{"formula": "As8S9", "sg": "P2/c", "case": "Sb on S's site", "xc": "an ML model of the study of a defect (r2SCAN+rVV10, against HSE06's band edges)", "remark": "further charges may be stable", "defect formation energy (DFE) with E_F at the center of the band gap, under defect-favoring growth conditions [eV]": 1.67}
{"formula": "GeSn3O8", "sg": "P3221", "case": "Co on Ge's site, in the growth that favours it most", "xc": "ML-r2SCAN with HSE06 band edges", "remark": "further charges may be stable", "defect formation energy E^f for a mid-gap Fermi level [eV]": 1.67}
{"formula": "gallium antimonide", "sg": "P6₃mc, no. 186", "case": "Ga-site Ni (Ni_Ga), in the growth limit that most favours this defect", "xc": "ML-r2SCAN+rVV10 with HSE06 band edges", "remark": "further charges may be stable", "defect formation energy E^f for a mid-gap Fermi level [eV]": 1.25}
{"formula": "MgCd4Se5", "sg": "I-4", "case": "Mg vacancy, in the growth that favours it most", "xc": "ML-r2SCAN+rVV10 with HSE06 band edges", "remark": "further charges may be stable", "defect formation energy E^f for a mid-gap Fermi level [eV]": 1.78}
{"formula": "Ca₃Cu₂Zn₂As₄", "sg": "P3̄m1, no. 164", "case": "Zn-site vanadium, in the growth limit that most favours this defect", "xc": "ML-r2SCAN with HSE06 band edges", "remark": "further charges may be stable", "defect formation energy E^f for a mid-gap Fermi level [eV]": 0.57}
{"formula": "BaCa3Ge2", "sg": "Pmc21", "case": "N on Ge's site, in the growth that favours it most", "xc": "ML-r2SCAN with HSE06 band edges", "remark": "further charges may be stable", "defect formation energy E^f for a mid-gap Fermi level [eV]": 1.22}
{"formula": "spinel ZnSc₂O₄", "case": "O-site F (F_O), in the growth limit that most favours this defect", "xc": "ML-r2SCAN with HSE06 band edges", "remark": "further charges may be stable", "defect formation energy E^f for a mid-gap Fermi level [eV]": -0.36}
{"formula": "HfSnO₄", "sg": "Cmmm, no. 65", "case": "interstitial H atom (Hᵢ), in the growth limit that most favours this defect", "xc": "ML-r2SCAN with HSE06 band edges", "remark": "further charges may be stable", "defect formation energy E^f for a mid-gap Fermi level [eV]": 0.08}
{"formula": "triclinic magnesium pyroborate", "case": "Mg-site Li (Li_Mg), in the growth limit that most favours this defect", "xc": "ML-r2SCAN with HSE06 band edges", "remark": "further charges may be stable", "defect formation energy E^f for a mid-gap Fermi level [eV]": -0.32}
{"formula": "Sc₃GaS₆", "sg": "R3̄, no. 148", "case": "interstitial H atom (Hᵢ)", "xc": "an ML model of the study of a defect (r2SCAN, against HSE06's band edges, with one trapped carrier's self-interaction removed)", "remark": "further charges may be stable", "defect formation energy (DFE) with E_F at the center of the band gap, under defect-favoring growth conditions [eV]": 0.99}
{"formula": "BaZnGaCl₇", "sg": "P2₁/c, no. 14", "case": "vacant Cl site (Va_Cl), in the growth limit that most favours this defect", "xc": "ML-r2SCAN with HSE06 band edges", "remark": "further charges may be stable", "defect formation energy E^f for a mid-gap Fermi level [eV]": 0.82}
{"formula": "arsenic tritelluride", "sg": "C2/m, no. 12", "case": "interstitial H atom (Hᵢ)", "xc": "an ML model of the study of a defect (r2SCAN+rVV10, against HSE06's band edges)", "remark": "further charges may be stable", "defect formation energy (DFE) with E_F at the center of the band gap, under defect-favoring growth conditions [eV]": 1.45}
{"formula": "B₇AsP₆", "sg": "R3, no. 146", "case": "B-on-As antisite (B_As), in the growth limit that most favours this defect", "xc": "ML-r2SCAN+rVV10 with HSE06 band edges", "remark": "further charges may be stable", "defect formation energy E^f for a mid-gap Fermi level [eV]": 1.94}
{"formula": "ordered Hg₀.₂₅Zn₀.₇₅Se", "sg": "Pmn2₁, no. 31", "case": "Zn-site Li (Li_Zn)", "xc": "an ML model of the study of a defect (r2SCAN+rVV10, against HSE06's band edges)", "remark": "further charges may be stable", "defect formation energy (DFE) with E_F at the center of the band gap, under defect-favoring growth conditions [eV]": 0.07}
{"formula": "lanthanum vanadate", "sg": "P2₁/c, no. 14", "case": "O-site Sb (Sb_O), in the growth limit that most favours this defect", "xc": "ML-r2SCAN with HSE06 band edges", "remark": "further charges may be stable", "defect formation energy E^f for a mid-gap Fermi level [eV]": 2.88}
{"formula": "ordered Ba₂Sn₀.₅Si₀.₅S₄", "sg": "Pmc2₁, no. 26", "case": "vacant Ba site (Va_Ba), in the growth limit that most favours this defect", "xc": "ML-r2SCAN+rVV10 with HSE06 band edges", "remark": "further charges may be stable", "defect formation energy E^f for a mid-gap Fermi level [eV]": 0.79}
{"formula": "La4Si2O7Se3", "sg": "I41/amd", "case": "Zr on La's site, in the growth that favours it most", "xc": "ML-r2SCAN with HSE06 band edges", "remark": "further charges may be stable", "defect formation energy E^f for a mid-gap Fermi level [eV]": 1.64}
{"formula": "Cd2SnSiP4", "sg": "I-4", "case": "Te on Sn's site, in the growth that favours it most", "xc": "ML-r2SCAN with HSE06 band edges", "remark": "further charges may be stable", "defect formation energy E^f for a mid-gap Fermi level [eV]": 2.01}
{"formula": "Cs₂InAsTe", "sg": "C2/m, no. 12", "case": "vacant As site (Va_As), in the growth limit that most favours this defect", "xc": "ML-r2SCAN with HSE06 band edges", "remark": "further charges may be stable", "defect formation energy E^f for a mid-gap Fermi level [eV]": 0.81}
{"formula": "yttrium tantalate", "sg": "C2/c, no. 15", "case": "interstitial P atom (Pᵢ)", "xc": "an ML model of the study of a defect (r2SCAN, against HSE06's band edges)", "remark": "further charges may be stable", "defect formation energy (DFE) with E_F at the center of the band gap, under defect-favoring growth conditions [eV]": 3.18}
{"formula": "MnPdF₄", "sg": "P4₂/mnm, no. 136", "case": "vacant F site (Va_F), in the growth limit that most favours this defect", "xc": "ML-r2SCAN with HSE06 band edges", "remark": "further charges may be stable", "defect formation energy E^f for a mid-gap Fermi level [eV]": 1.68}
{"formula": "Ag2CuPO4", "sg": "P1", "case": "interstitial Li", "xc": "an ML model of the study of a defect (r2SCAN, against HSE06's band edges)", "remark": "further charges may be stable", "defect formation energy (DFE) with E_F at the center of the band gap, under defect-favoring growth conditions [eV]": 1.50}
{"formula": "HfBeC₄S₂N₆", "sg": "P2₁, no. 4", "case": "Be-on-N antisite (Be_N), in the growth limit that most favours this defect", "xc": "ML-r2SCAN with HSE06 band edges", "remark": "further charges may be stable", "defect formation energy E^f for a mid-gap Fermi level [eV]": 3.54}
{"formula": "K4Cu2SbAs", "sg": "Amm2", "case": "Sb on Cu's site, in the growth that favours it most", "xc": "ML-r2SCAN+rVV10 with HSE06 band edges", "remark": "further charges may be stable", "defect formation energy E^f for a mid-gap Fermi level [eV]": 1.56}